Predictions of a model fitted to DFT for real and hypothetical materials

ML-r2SCAN gives Ga2S3 (I4/m) an E_form of -0.77 eV atom⁻¹.
ML-r2SCAN predicts that monoclinic Zn3NiFe (#12) has an E_form of -0.07 eV atom⁻¹.